Formula & Symmetry & Functional & Interband imaginary permittivity ε″ at 0.75 eV \\
\hline
triclinic La$_{2}$Mn$_{3}$Ag$_{4}$Sn$_{4}$Pd$_{9}$ & P$\bar{1}$ & ML-r2SCAN & 51 \\
Y8Ge3S3O & P4/mmm & ML-r²SCAN+rVV10 & 19 \\
orthorhombic Hf$_{3}$Ni$_{4}$Si$_{4}$ & Immm & ML-r2SCAN & 34 \\
Sc2ZrCo & Cmcm & ML-r2SCAN & 42 \\